These notes report only estimates from a machine-learned model of what the named methods would give, not calculations or measurements. Some random noise has been added.

For Cr on Zn's site next to Ta on Zn's site in wurtzite ZnO (P63mc), the pairing energy for neutral pair from neutral constituents (energy cost of separating the pair) expected from surrogate hybrid DFT (HSE06) is -0.06 eV.
At the surrogate hybrid DFT (HSE06) level, the binding energy (positive if they attract) (between neutral defects) for Ge substituting for La complexed with As substituting for La (Ge<sub>La</sub>–As<sub>La</sub>) in hexagonal lanthanum sesquioxide (P-3m1) is 0.9 eV.
System: the (S_O–C_i) defect complex in hafnium(IV) oxide (HfO2) (Pca2_1); functional: surrogate hybrid DFT (HSE06); binding energy (positive if they attract) (between neutral defects): 0.6 eV.
Within the surrogate hybrid DFT (HSE06) approximation, the pair binding energy for an adsorbed tantalum atom and tantalum occupying one W site on neighbouring sites in 1L WS2 (remark: all defects neutral) takes the value 1.8 eV.
For the H-Cl pair (H_O–Cl_i) in bixbyite indium oxide (Ia-3, #206), the binding energy of the complex (neutral pair from neutral constituents, positive means attraction) expected from surrogate hybrid DFT (HSE06) is 3.6 eV.
For reference, the surrogate hybrid DFT (HSE06) binding energy (positive if they attract) (between neutral defects) for a ruthenium–bromine defect pair (Ru_Si–Br_O) in tetragonal HfSiO₄ (I4₁/amd, tetragonal) is 6.1 eV.
Surrogate hybrid DFT (HSE06) predicts the pair binding energy (neutral pair from neutral constituents, positive if bound) for Ni on Ti's site next to interstitial Mn in tetragonal SrTiO3 (I4/mcm) to be 5.1 eV.
Note on the Ge_In–v_P pair in ZB indium monophosphide: association energy (neutral pair from neutral constituents, energy cost of separating the pair) with surrogate hybrid DFT (HSE06) is about 0.3 eV.
We report the surrogate hybrid DFT (HSE06) binding energy (positive if they attract) (between neutral defects) for a defect pair of nickel replacing copper and aluminum in an interstitial position in cuprite Cu<sub>2</sub>O as about 1.31 eV.
For a system consisting of a Cl interstitial neighboring a Mo atom occupying a N lattice site in sinoite (disilicon dinitride oxide), the surrogate hybrid DFT (HSE06) E_bind (energy cost of separating the pair) for neutral pair from neutral constituents is about 2.4 eV.
Question: For a vacancy of In next to interstitial O in CuAu-I ordered InGaAs2 (P-4m2, an ordered alloy), what is the complex binding energy for neutral pair from neutral constituents (isolated defects minus complex) in surrogate hybrid DFT (HSE06)? Answer: about 0.90 eV.
With exchange and correlation described by surrogate hybrid DFT (HSE06), the E_bind (neutral defects, energy cost of separating the pair) for a defect pair of a rhenium dopant on a calcium site and a fluorine vacancy (ReCa–VF) in CaF2 (No. 225) is -0.7 eV.
Surrogate hybrid DFT (HSE06) | a pair of adjacent defects in 1L MoS2 comprising tellurium occupying one S site and a single niobium adatom | binding energy (drop in energy from two distant neutral defects to one neutral pair) | about -0.8 eV
Result for the Si–Pd complex (Si_Ce–Pd_i) in fluorite CeO2, surrogate hybrid DFT (HSE06) level, E_bind (isolated defects minus complex) for neutral defects: 2.9 eV.
The association energy (positive = bound) for neutral defects for the Mo-Y pair (Mo(Sn)–Y(Sn)) in α-OSn, according to surrogate hybrid DFT (HSE06), is 0.2 eV.
Our surrogate hybrid DFT (HSE06) estimate of the association energy (neutral defects, > 0 is attractive) for the Zr_Ce-Nb_i associate in ceria (CeO2) is 1.4 eV.
